# Learned estimates of DFT results for real and hypothetical materials

## AuIr₄Cr [#12]
ML-r2SCAN results
net magnetization: 0.000 μB per atom

## Zr₄As₃Te [#194]
ML-r2SCAN results
C_abs/V of a small sphere in water (400–700 nm): 19.2 μm²/μm³